Crystal	Space group	Functional	Hole mass [m₀]
monoclinic Sc$_{3}$CoCuSb$_{2}$S$_{7}$	C2/c, #15	ML-r²SCAN	1.29